Output of a DFT surrogate for materials that may not exist (not first-principles results):

- tetragonal Sn8InSe4 in I4/m: ML-DFT-r2SCAN lowest bulk plasmon energy 14 eV
- YZn3Ge2 in Cmcm: ML-DFT-r2SCAN lowest bulk plasmon energy 15 eV
- tetragonal Sr4TiTlCu2 in I-42d: ML-DFT-r2SCAN lowest bulk plasmon energy 10 eV
- cubic Nd7Bi in Fm-3m: ML-DFT-r2SCAN lowest bulk plasmon energy 11 eV